Estimated by a model fitted to DFT

A K–Fe defect pair (K_Mg–Fe_i) in MgO (magnesium oxide) [Fm-3m, no. 225] was studied in ML-estimated HSE06 hybrid DFT, where its binding energy (energy cost of separating the pair) for K_Mg′ + Fe_i^× ⇌ (K_Mg-Fe_i)′ equals 0.23 eV.

Within ML-estimated HSE06 hybrid DFT, S on O's site next to interstitial Fe in monoclinic HfO2 [P21/c] is found to have a binding energy (energy cost of separating the pair) for EF at midgap of 0.38 eV.

Within ML-HSE06 hybrid DFT, a Ni–Cl defect pair (Ni_Si–Cl_i) in sinoite (disilicon dinitride oxide) is found to have a binding energy (energy cost of separating the pair) for Ni_Si′ + Cl_i^• ⇌ (Ni_Si-Cl_i)^× of 1.92 eV.

Within surrogate HSE06 hybrid DFT, a P–Fe defect pair (P_Ge–Fe_i) in alpha-germanium is found to have a binding energy (energy cost of separating the pair) for P_Ge^• + Fe_i^× ⇌ (P_Ge-Fe_i)^• of 0.06 eV.

Within ML-estimated HSE06 hybrid DFT, a H–Li defect pair (H_i–Li_i) in 4H-silicon carbide is found to have a binding energy (energy cost of separating the pair) for H_i^• + Li_i^• ⇌ (H_i-Li_i)^•• of 0.1 eV.

A Hf–Mn defect pair (Hf_Ga–Mn_Ga) in hexagonal gallium nitride was studied in surrogate HSE06 hybrid DFT, where its binding energy (energy cost of separating the pair) for Hf_Ga^• + Mn_Ga^• ⇌ (Hf_Ga-Mn_Ga)^•• equals -0.23 eV.

Within surrogate HSE06 hybrid DFT, a Ge–Re defect pair (Ge_Al–Re_Al) in wurtzite aluminum nitride is found to have a binding energy (energy cost of separating the pair) for Ge_Al^• + Re_Al^• ⇌ (Ge_Al-Re_Al)^•• of -0.47 eV.

Al on Zn's site next to interstitial Li in wurtzite ZnO [P63mc] was studied in ML-HSE06 hybrid DFT, where its binding energy (energy cost of separating the pair) for EF at the CBM equals -0.59 eV.

Within ML-estimated HSE06 hybrid DFT, a Ge–Cu defect pair (Ge_Al–Cu_i) in alpha-alumina [R-3c, no. 167] is found to have a binding energy (energy cost of separating the pair) for Ge_Al′ + Cu_i^• ⇌ (Ge_Al-Cu_i)^× of 1.21 eV.

Within estimated HSE06 hybrid DFT, B on Ge's site next to P on Si's site in zinc-blende SiGe [F-43m] (an ordered alloy) is found to have a binding energy (energy cost of separating the pair) for EF at the VBM of 0.23 eV.

A Be–F defect pair (Be_Y–F_O) in cubic yttrium oxide was studied in ML-HSE06 hybrid DFT, where its binding energy (energy cost of separating the pair) for neutral pair from neutral constituents equals 4.76 eV.

A vacancy–N defect pair (Va_C–N_i) in diamond (carbon) was studied in ML-HSE06 hybrid DFT, where its binding energy (energy cost of separating the pair) for Va_C^• + N_i^• ⇌ (Va_C-N_i)^•• equals 5.91 eV.

As on O's site next to a vacancy of In in bixbyite In2O3 [Ia-3] was studied in ML-estimated HSE06 hybrid DFT, where its binding energy (energy cost of separating the pair) for As_O^•• + Va_In^× ⇌ (As_O-Va_In)^•• equals 6.46 eV.

Within ML-predicted HSE06 hybrid DFT, a Zn–Zr defect pair (Zn_Si–Zr_Si) in low quartz (silica) is found to have a binding energy (energy cost of separating the pair) for Zn_Si′′ + Zr_Si^× ⇌ (Zn_Si-Zr_Si)′′ of 0.04 eV.

Within ML-estimated HSE06 hybrid DFT, interstitial F next to interstitial vanadium (V, which isn't a vacancy) in diamond cubic Si [Fd-3m] is found to have a binding energy (energy cost of separating the pair) for F_i^• + vanadium_i^× ⇌ (F_i-vanadium_i)^• of 1.35 eV.

A Mg–F defect pair (Mg_Ga–F_i) in cubic gallium arsenide was studied in ML-predicted HSE06 hybrid DFT, where its binding energy (energy cost of separating the pair) for EF at the CBM equals 0.01 eV.

A Se–Be defect pair (Se_S–Be_i) in molybdenite (molybdenum disulfide) [P6_3/mmc, no. 194] was studied in ML-HSE06 hybrid DFT, where its binding energy (energy cost of separating the pair) for Se_S^× + Be_i^• ⇌ (Se_S-Be_i)^• equals -0.05 eV.

Within ML-HSE06 hybrid DFT, a Ni–Fe defect pair (Ni_Ga–Fe_i) in cubic gallium phosphide is found to have a binding energy (energy cost of separating the pair) for Ni_Ga′ + Fe_i^• ⇌ (Ni_Ga-Fe_i)^× of 0.66 eV.

Within surrogate HSE06 hybrid DFT, a W–Cr defect pair (W_Zr–Cr_i) in ordered Hf0.5Zr0.5O2 [Pc, no. 7] (ordered alloy phase) is found to have a binding energy (energy cost of separating the pair) for W_Zr′ + Cr_i^× ⇌ (W_Zr-Cr_i)′ of 1.02 eV.

Within estimated HSE06 hybrid DFT, a Br–Cl defect pair (Br_O–Cl_O) in beta-gallium oxide [C2/m, no. 12] is found to have a binding energy (energy cost of separating the pair) for EF at the CBM of -0.29 eV.

Interstitial Co next to interstitial K in CaF2 [Fm-3m] was studied in ML-HSE06 hybrid DFT, where its binding energy (energy cost of separating the pair) for EF at the CBM equals 0.33 eV.

An Ag–As defect pair (Ag_Zr–As_Zr) in monoclinic zirconia [P2_1/c, no. 14] was studied in estimated HSE06 hybrid DFT, where its binding energy (energy cost of separating the pair) for Ag_Zr′ + As_Zr^• ⇌ (Ag_Zr-As_Zr)^× equals 0.81 eV.